Within ML-r2SCAN meta-GGA, amorphous aluminum yttrium silicon titanium oxide (Al₀.₄₉Y₀.₃₇Si₀.₀₈Ti₀.₀₆O₁.₅₇) (remark: a learned potential made the glass) is found to have a formation energy per atom of -3.37 eV atom⁻¹.
non-crystalline arsenic-antimony-tellurium (6 at.% As, 3 at.% Sb and 91 at.% Te) was studied in ML-r²SCAN+D3 (remark: a learned potential made the glass), where its formation energy per atom equals 0.11 eV atom⁻¹.
Within ML-r2SCAN meta-GGA, amorphous Ga65Sc35 oxynitride with 26% N (remark: a learned potential made the glass) is found to have a formation energy per atom of -2.20 eV atom⁻¹.
non-crystalline Ti18.7Si14.7O66.7 was studied in ML-r2SCAN meta-GGA (remark: a learned potential made the glass), where its formation energy per atom equals -2.94 eV atom⁻¹.
Within ML-r2SCAN meta-GGA, non-crystalline Si20.8Y8.2Al6.8O64.2 (remark: a learned potential made the glass) is found to have a formation energy per atom of -3.15 eV atom⁻¹.
non-crystalline silicon-arsenic-tellurium (47 at.% Si, 14 at.% As and 39 at.% Te) was studied in ML-r²SCAN+D3 (remark: a learned potential made the glass), where its formation energy per atom equals 0.01 eV atom⁻¹.
amorphous As24Sb25Se51 was studied in ML-r²SCAN+D3 (remark: a learned potential made the glass), where its formation energy per atom equals -0.08 eV atom⁻¹.
non-crystalline Ti22.2Ga17.5O39.8N20.5 was studied in ML-r2SCAN meta-GGA (remark: a learned potential made the glass), where its formation energy per atom equals -1.98 eV atom⁻¹.
non-crystalline Si33.8Sr1.8O54.8N9.7 was studied in ML-r2SCAN meta-GGA (remark: a learned potential made the glass), where its formation energy per atom equals -2.59 eV atom⁻¹.
amorphous Ge39Se7S16Te38 was studied in ML-r²SCAN+D3 (remark: a learned potential made the glass), where its formation energy per atom equals -0.04 eV atom⁻¹.
non-crystalline germanium-tellurium-selenium-bromine (56 at.% Ge, 12 at.% Te, 8 at.% Se and 24 at.% Br) was studied in ML-r²SCAN+D3 (remark: a learned potential made the glass), where its formation energy per atom equals -0.05 eV atom⁻¹.
non-crystalline Si32.5Ti2.8O52.3N12.3 was studied in ML-r2SCAN meta-GGA (remark: a learned potential made the glass), where its formation energy per atom equals -2.50 eV atom⁻¹.
Within ML-r2SCAN meta-GGA, non-crystalline Si24Sc14.7O44.2N17.2 (remark: a learned potential made the glass) is found to have a formation energy per atom of -2.62 eV atom⁻¹.
Within ML-r2SCAN meta-GGA, amorphous As71La24Y5 oxide (remark: a learned potential made the glass) is found to have a formation energy per atom of -2.35 eV atom⁻¹.
non-crystalline tellurium-selenium (42 at.% Te and 58 at.% Se) was studied in ML-r²SCAN+D3 (remark: a learned potential made the glass), where its formation energy per atom equals 0.08 eV atom⁻¹.
non-crystalline silicon-antimony-tellurium-selenium (6 at.% Si, 11 at.% Sb, 51 at.% Te and 32 at.% Se) was studied in ML-r²SCAN+D3 (remark: a learned potential made the glass), where its formation energy per atom equals -0.02 eV atom⁻¹.
Within ML-r²SCAN+D3, non-crystalline gallium-arsenic-tellurium-selenium-sulfur (10 at.% Ga, 9 at.% As, 6 at.% Te, 67 at.% Se and 8 at.% S) (remark: a learned potential made the glass) is found to have a formation energy per atom of -0.10 eV atom⁻¹.
non-crystalline Sr20.1Si10.9Al10.9O58.2 was studied in ML-r2SCAN meta-GGA (remark: a learned potential made the glass), where its formation energy per atom equals -3.19 eV atom⁻¹.
amorphous Ge17As34Te49 was studied in ML-r²SCAN+D3 (remark: a learned potential made the glass), where its formation energy per atom equals 0.10 eV atom⁻¹.
Within ML-r2SCAN meta-GGA, non-crystalline Mg27.1Si18.8O33N21.1 (remark: a learned potential made the glass) is found to have a formation energy per atom of -2.16 eV atom⁻¹.
Within ML-r2SCAN meta-GGA, non-crystalline Si24.3Y8.4Al2.5O64.9 (remark: a learned potential made the glass) is found to have a formation energy per atom of -3.13 eV atom⁻¹.
non-crystalline Si16.9Sr14.3La12.2O36.8N19.8 was studied in ML-r2SCAN meta-GGA (remark: a learned potential made the glass), where its formation energy per atom equals -2.55 eV atom⁻¹.
Within ML-r2SCAN meta-GGA, amorphous As93Ti7 oxide (remark: a learned potential made the glass) is found to have a formation energy per atom of -1.86 eV atom⁻¹.
Within ML-r2SCAN meta-GGA, amorphous Sb63La37 oxide (remark: a learned potential made the glass) is found to have a formation energy per atom of -2.41 eV atom⁻¹.
Within ML-r²SCAN+D3, non-crystalline germanium-arsenic-tellurium-selenium (19 at.% Ge, 36 at.% As, 39 at.% Te and 6 at.% Se) (remark: a learned potential made the glass) is found to have a formation energy per atom of 0.08 eV atom⁻¹.
non-crystalline Si14.1Sc12.6La10.4O62.8 was studied in ML-r2SCAN meta-GGA (remark: a learned potential made the glass), where its formation energy per atom equals -3.44 eV atom⁻¹.
Within ML-r²SCAN+D3, non-crystalline gallium-arsenic-tellurium-selenium (6 at.% Ga, 71 at.% As, 15 at.% Te and 8 at.% Se) (remark: a learned potential made the glass) is found to have a formation energy per atom of 0.04 eV atom⁻¹.
Within ML-r²SCAN+D3, amorphous Ge24Sb8S38Se30 (remark: a learned potential made the glass) is found to have a formation energy per atom of -0.21 eV atom⁻¹.
non-crystalline arsenic-sulfur (52 at.% As and 48 at.% S) was studied in ML-r²SCAN+D3 (remark: a learned potential made the glass), where its formation energy per atom equals -0.02 eV atom⁻¹.
non-crystalline Ge34.4O59N6.6 was studied in ML-r2SCAN meta-GGA (remark: a learned potential made the glass), where its formation energy per atom equals -1.93 eV atom⁻¹.
Within ML-r2SCAN meta-GGA, non-crystalline Al21.8Mg17.6Ti3.4O57.2 (remark: a learned potential made the glass) is found to have a formation energy per atom of -3.02 eV atom⁻¹.
Within ML-r2SCAN meta-GGA, amorphous Si76Al24 oxynitride with 17% N (remark: a learned potential made the glass) is found to have a formation energy per atom of -2.57 eV atom⁻¹.